Approximate values from a learned model for real and hypothetical materials (not calculations)

Formula & Symmetry & Functional & Interband imaginary permittivity ε″ at 0.5 eV \\
\hline
Dy3HfS2 & P-3m1 & ML-r2SCAN & 43 \\
YSnAl & C2/m, #12 & ML-r2SCAN & 48 \\
La2Ni5Y12 & R-3m & ML-r2SCAN & 73 \\
Ti5Mn5Ni18Rh12 & C2/c, #15 & ML-r2SCAN & 102 \\
Zr4P2GeS & P-6m2, #187 & ML-r2SCAN & 52 \\
ScNbSn5Ge2Ru & P4/mmm & ML-r2SCAN & 59 \\
ScRu2SiC & Cmcm, #63 & ML-r2SCAN & 46 \\
Ca8Rh3La2 & Cmmm, #65 & ML-r2SCAN & 57 \\
ScTaCoOsRh3 & P63/mmc, #194 & ML-r2SCAN & 61 \\
TaMnCo6 & Fm-3m, #225 & ML-r2SCAN & 58 \\
Sc8Cu3Si16AgPd12 & P212121, #19 & ML-r2SCAN & 51 \\
Zr12Nb4P3RhAu4 & P4/mcc, #124 & ML-r2SCAN & 88 \\
Ni3Ir7Pd3 & I4/mmm, #139 & ML-r2SCAN & 229 \\
ordered Hf3Si0.5Sn0.5 & P4/mmm, #123 & ML-r2SCAN & 70 \\
ordered Hf0.5Ti0.5Pd & Fm-3m, #225 & ML-r2SCAN & 89 \\
NbPd9Al2 & P4/mmm, #123 & ML-r2SCAN & 30 \\
palladium diselenide & P-3m1, #164 & ML-r²SCAN+rVV10 & 40 \\
Ti5InP2 & I4/mcm, #140 & ML-r2SCAN & 66 \\
YScTi3VSi7 & R3m, #160 & ML-r2SCAN & 54 \\
Nb3Ga2C & P4132 & ML-r2SCAN & 56 \\
Sr2RhSi & Cmmm & ML-r²SCAN+rVV10 & 33 \\
YAu4Bi & F-43m, #216 & ML-r2SCAN & 38 \\
Sr5Cu4Ag2IrPt & P-4, #81 & ML-r2SCAN & 51 \\
Pd2Ni5Al & Pbam, #55 & ML-r2SCAN & 104 \\